Estimated by a model fitted to DFT

With surrogate r2SCAN, we obtain for vacancy-mediated O_C (V_C partner) in the -2 charge state in C in Fd-3m (diamond-cubic) an activation energy for migration of 5.63 eV.
Calculations on S_F–V_F pair, q = -2 in YF3 in Pnma (orthorhombic) with ML-r2SCAN yield a migration barrier of 2.23 eV.
Calculations on vacancy-assisted Pd on Si sites (with V_Si) in C54 TiSi2 with ML-predicted r2SCAN yield a diffusion barrier of 1.27 eV.
Calculations on La_int in charge state +1 in AlAs in F-43m (zinc-blende) with estimated r2SCAN yield a long-range migration barrier of 1.48 eV.
With surrogate r2SCAN, we obtain for Cu on interstitial sites in charge state +2 in ZnTe (zinc-blende) a hopping barrier for long-range diffusion of 0.35 eV.
Calculations on Y on the Hf site paired with a Hf vacancy in the -5 charge state in monoclinic HfO2 with estimated HSE06 yield a migration barrier of 2.72 eV.
Calculations on the W_Ga-V_Ga pair in the 0 charge state in GaN (wurtzite) with ML-r2SCAN yield a kinetic barrier to long-range diffusion of 2.89 eV.
Calculations on Co on interstitial sites carrying total charge +1 in GeO2 in P3121 (α-quartz) with ML-r2SCAN yield a migration barrier of 0.31 eV.
With estimated r2SCAN, we obtain for the Ge interstitial [+4] in zircon, ZrSiO4 a long-range migration barrier of 1.05 eV.
Calculations on N on the Te site paired with a Te vacancy carrying total charge +2 in CdTe in F-43m (zinc-blende) with ML-predicted r2SCAN yield a hopping barrier for long-range diffusion of 1.46 eV.
Calculations on Ba_int carrying total charge +2 in SiC (4H) with estimated HSE06 yield a migration barrier of 2.38 eV.
Calculations on Ta_Pt + V_Pt complex in Pt (fcc) with ML-predicted r2SCAN yield a migration enthalpy of 1.46 eV.
With surrogate r2SCAN, we obtain for the Mo_N-V_N pair in TaN in P-6m2 (WC-type) a migration enthalpy of 4.76 eV.
With ML-predicted r2SCAN, we obtain for Al_i carrying total charge -1 in MgO in Fm-3m (rock-salt) a migration barrier of 1.31 eV.
Calculations on interstitial Co atoms with charge +2 in rhombohedral LiTaO3 with ML-r2SCAN yield a migration barrier of 1.87 eV.
Calculations on molybdenum migration by the interstitial mechanism in HfSiO4 in I41/amd (zircon-type, charge +3) with ML-HSE06 yield a migration barrier of 1.31 eV.
With ML-estimated r2SCAN, we obtain for the Ag_C-V_C pair in TiC in Fm-3m (rock-salt) a kinetic barrier to long-range diffusion of 5.46 eV.
With estimated r2SCAN, we obtain for In on Rh moving with a neighbouring V_Rh in Rh (fcc) a migration enthalpy of 2 eV.
With ML-predicted r2SCAN, we obtain for Cr atom at an interstitial site, q = -1 in SiGe (ordered zinc-blende) an activation energy for migration of 0.76 eV.
Calculations on interstitial vanadium diffusion in cuprite cuprous oxide (charge state +2) with estimated r2SCAN yield a migration barrier of 0.86 eV.
Calculations on diffusing B interstitials in the -1 charge state in LaAlO3 in R-3c (rhombohedral) with ML-estimated r2SCAN yield an activation energy for migration of 1.7 eV.
With ML-estimated r2SCAN, we obtain for C_O + V_O complex [0] in SnO in P4/nmm (tetragonal) a migration energy of 1.48 eV.
With ML-estimated r2SCAN, we obtain for interstitial H diffusion in SiO2 in P3221 (α-quartz, charge +1) a diffusion barrier of 0.48 eV.
With ML-r2SCAN, we obtain for diffusing Sc interstitials in the +3 charge state in silicon a migration barrier of 1.42 eV.